Neural-network predictions

Sr4CaGe3 in I4/mcm
functional: ML-r2SCAN
formation energy per atom: -0.69 eV per atom

YErSc2Pd2Au in P2/m, Pd and Au on each other's sites, charge: 0
functional: ML-r2SCAN
ΔE for site exchange of a nearby atom pair: -0.07 eV